# Neural-network predictions (not first-principles results)

SrMnPdGe2 (space group P4/nmm); ML-r²SCAN; minimum plasma frequency: 1.9 eV
trigonal W5CoB18 (space group No. 156); ML-r²SCAN; minimum plasma frequency: 2.3 eV
orthorhombic Nb12PtAl3 (space group No. 47); ML-r²SCAN; minimum plasma frequency: 2.5 eV
monoclinic Mg3Rh7 (space group No. 12); ML-r²SCAN; minimum plasma frequency: 3.0 eV
tetragonal Ni8In (space group No. 139); ML-r²SCAN; minimum plasma frequency: 5.3 eV
Pd2PCo5B2 (space group P4/mbm); ML-r²SCAN; minimum plasma frequency: 2.3 eV
hexagonal Ca2Ge5PPt12 (space group No. 187); ML-r²SCAN; minimum plasma frequency: 2.4 eV
orthorhombic BaRu6Ge5 (space group No. 71); ML-r²SCAN; minimum plasma frequency: 2.4 eV
monoclinic Ti5VC3N3 (space group No. 12); ML-r²SCAN; minimum plasma frequency: 3.3 eV
orthorhombic PtNiPd14 (space group No. 38); ML-r²SCAN; minimum plasma frequency: 4.3 eV
trigonal Hf2TiAuN (space group No. 156); ML-r²SCAN; minimum plasma frequency: 2.6 eV
tetragonal CaMn4Zn8 (space group No. 139); ML-r²SCAN; minimum plasma frequency: 2.5 eV
orthorhombic Sr2SnPdPt (space group No. 43); ML-r²SCAN; minimum plasma frequency: 1.3 eV
orthorhombic Ir6Au5S (space group No. 71); ML-r²SCAN; minimum plasma frequency: 3.2 eV
Pd14AlZn (space group Amm2); ML-r²SCAN; minimum plasma frequency: 3.6 eV
orthorhombic Y14AlRu4Pt6 (space group No. 47); ML-r²SCAN; minimum plasma frequency: 2.1 eV